Surrogate-model predictions

| formula | theory | remark | work of separation [J/m2] |
|---|---|---|---|
| NiB(010) [Cmcm]/CrB(111) [Cmcm] | ML-r²SCAN+rVV10 | - | 3.08 |
| Bi(01-12) [R-3m]/GaF₃(10-14) [R-3c] | ML-r²SCAN+rVV10 | this method failed a lab check: work of separation | 0.4 |
| PtTe(0001) [R-3m]/YSi(001) [Cmcm] | ML-r²SCAN+rVV10 | - | 1.13 |
| TiCoSb(110) [F-43m]/MgO(100) [Fm-3m] | ML-r²SCAN+rVV10 | - | 0.86 |